These calculated values have been blurred a little, so none is exact

At the approximate HSE06 level, the Ga_Al-V_N complex in wurtzite AlN shows a neutral-state association energy of 0.5 eV.